Estimates only: a machine-learned model predicted what each named method would give, and no value below is a calculation or measurement. Some random noise has been added.

The estimated r2SCAN result for the solute segregation energy (energy with the dopant at its preferred interface site less that with it in the semiconductor) of a single C interstitial at the interface that SiGe(001) forms with amorphous Nb0.9Ti0.1O2.45 (remark: an idealized interface; a learned potential made the glass) is about -2.4 eV.
If estimated r2SCAN+rVV10 is used for the Sn(100)-on-MoO2(010) (tugarinovite structure) interface carrying 1 ML of B (remark: this method has passed no lab check, and failed one on pairs that react), the resulting relaxed separation energy per unit area is 0.4 J/m².
In the case of an interstitial Co atom and an interstitial Co atom in adjacent positions in the bixbyite Y2O3 lattice (remark: all defects neutral), the defect-pair binding energy from estimated HSE06 is about 1.63 eV.
At the estimated r2SCAN level, the segregation energy for the Au_i defect at the plane of contact between AuAl2 and Si(001) (remark: an idealized interface) is -2.36 eV.
Question: For O at an interstitial site placed at the NbAl3-on-Si(001) interface (remark: an idealized interface), what is the best-site segregation energy (interface minus semiconductor interior) in estimated r2SCAN? Answer: about -0.4 eV.
Note that the estimated r2SCAN+rVV10 relaxed film-substrate work of separation for Ga(010)/ZrO2(110) (polar orthorhombic hafnia structure) with an amount of S equivalent to 0.33 ML between film and substrate (remark: this method failed a lab check: a work of adhesion's change between two substrates) is 1.0 J/m2.
The estimated r2SCAN value of the film-substrate work of separation (including relaxation, with the impurity remaining on the surface where it is more stable) for In(101)/4H-type SiC(11-20) with F at a coverage of 1.08 ML between film and substrate (remark: not checked against measurements) is about 2.1 J/m².
Within estimated HSE06, the binding energy (drop in energy from two distant neutral defects to one neutral pair) for Re on the Al sublattice immediately neighbouring the H_N substitutional defect in wurtzite AlN comes to about 0.9 eV.
The pair stabilization energy (energy saved by combining two neutral defects into a neutral complex) that estimated HSE06 assigns to monolayer WS2 with Nb at a site normally held by W sitting right next to the Cu adatom is 2.22 eV.
Result for ZrO2(111) (baddeleyite structure) coated with In(101), with 12.8 B atoms per square nanometre at the boundary (remark: this method failed a lab check: a work of adhesion's change between two substrates), estimated r2SCAN+rVV10 level, film-substrate work of separation (including relaxation, with the impurity remaining on the surface where it is more stable): 0.85 J/m².
What does estimated r2SCAN give for the dopant segregation energy of one Sb atom in place of a host Ge atom at the junction of Ag and Ge(110) (remark: an idealized interface)? -0.9 eV.
According to estimated HSE06, the total cluster binding energy for a vacancy with one C and two In on neighbouring lattice sites in Si (remark: all defects neutral) equals 3.7 eV.
For RuAl(110) on rhenium diboride-type ReB2(11-20) with 1.3e15 atoms/cm² of C between them (remark: not checked against measurements), the relaxed work of separation expected from estimated r2SCAN is 3.3 J/m².
The estimated HSE06 result for the defect-pair binding energy (all species neutral, positive for attraction) of the Li-on-Ge substitution paired with a single Nb atom replacing Ge at nearest-neighbour distance in Ge (Fd-3m) is 2.6 eV.
Q: What is the estimated r2SCAN interface segregation energy (lowest-energy interface site minus semiconductor bulk site) for an interstitial Nb atom at the junction of Mg and SiGe(110) (remark: an idealized interface)? A: -0.98 eV.
In this work, the interstitial-to-cluster binding energy for the Au interstitial added to the dopant-decorated vacancy MgV in germanium (remark: all defects neutral) at the estimated HSE06 level is 3.4 eV.
[estimated r2SCAN+rVV10] The relaxed work of separation (impurity left on the energetically preferred surface) for the Mo(110)-on-Sr-ended orthorhombic perovskite-type SrZrO3(101) interface carrying a sheet density of 1.0e15 Cl atoms per cm² (remark: this method failed a lab check: a work of adhesion's change between two substrates) is 1.0 J/m2.
The predicted relaxed adhesion energy (work per area to split the interface, minimized over which surface keeps the impurity) for the Li(110)/wurtzite-type ZnO(10-10) stack with 6.0 atoms/nm² of S between the layers (remark: not checked against measurements), using estimated r2SCAN, is about 1.47 J/m².
